Machine-learning estimates, not calculations

{"compound": "Pm-3m NiAl(111) on P-3m1 CaZn2As2(0001)", "method": "ML-r²SCAN+rVV10", "remark": "this method failed a lab check: work of separation", "work of separation [J/m^2]": 2.64}
{"compound": "SrSnO3(010)/Te(10-10) interface", "method": "ML-r²SCAN+rVV10", "work of separation [J/m^2]": 0.61}
{"compound": "CuInSe2(103)/GaAs(110) interface", "method": "ML-r²SCAN+rVV10", "work of separation [J/m^2]": 0.77}
{"compound": "AuSn(10-10)/TiAl3(101) interface", "method": "ML-r²SCAN+rVV10", "work of separation [J/m^2]": 2.4}
{"compound": "ScS(100)/HoMg(100) interface", "method": "ML-r²SCAN+rVV10", "work of separation [J/m^2]": 1.86}
{"compound": "R-3m Bi3Se4(0001) on P63/mmc Pm(0001)", "method": "ML-r²SCAN+rVV10", "work of separation [J/m^2]": 2.66}
{"compound": "Pmn21 TaIrTe4(001) on Pm-3m ScPt3(100)", "method": "ML-r²SCAN+rVV10", "work of separation [J/m^2]": 1.6}
{"compound": "Fm-3m HfO2(110) on P-3m1 La2O3(0001)", "method": "ML-r²SCAN+rVV10", "work of separation [J/m^2]": 2.04}
{"compound": "Pm-3m Fe4N(110) on Ibam Ti6Ge5(010)", "method": "ML-r²SCAN+rVV10", "work of separation [J/m^2]": 3.89}
{"compound": "PrMg2(111)/IrGe4(0001) interface", "method": "ML-r²SCAN+rVV10", "work of separation [J/m^2]": 3.2}
{"compound": "Pt2Ge(10-10)/YSb(100) interface", "method": "ML-r²SCAN+rVV10", "work of separation [J/m^2]": 2}
{"compound": "PdTe2(0001)/Ti5Si4(100) interface", "method": "ML-r²SCAN+rVV10", "work of separation [J/m^2]": 2.15}